# Predictions of a model fitted to DFT for real and hypothetical materials

ML-r²SCAN and HSE06 run on SrAl₂GeSe₃O₃ in P-1 finished: total (electronic + ionic) dielectric constant = 8.7
ML-r²SCAN run on Ba3CaYAg5S8 in Imm2 finished: total (electronic + ionic) dielectric constant = 15.4
ML-r²SCANh run on C₇H₅KO₅S in P-1 finished: total (electronic + ionic) dielectric constant = 4.33
ML-r²SCAN run on YGa6Ge6H3O21 in R3m finished: total (electronic + ionic) dielectric constant = 9.6
ML-r²SCAN+U and HSE06 run on MnNi₃O₄ in P-1 finished: total (electronic + ionic) dielectric constant = 13.9
ML-r²SCANh run on BaSn2O5 in Cmcm finished: total (electronic + ionic) dielectric constant = 13.8
ML-r²SCAN+U and HSE06 run on CaMnFeF₆ in Pmn2₁ finished: total (electronic + ionic) dielectric constant = 7.9
ML-r²SCAN run on SbFeO₃ in R-3 finished: total (electronic + ionic) dielectric constant = 12.6